Estimates, from a fitted model

Cs3O4Sb / ML-estimated direct energy gap / 4.42 eV